Estimated by a model fitted to DFT

ML-predicted r2SCAN+rVV10 predicts that a P63/mmc Ti2AlN (0001)/R-3m RbTmO2 (10-14) junction (remark: this method failed a lab check: work of separation) has a work of separation of 1.8 J m⁻². ML-predicted r2SCAN+rVV10 gives a Pm-3m YZn (110)/I41md NbAs (001) junction a work of separation of 3.4 J m⁻².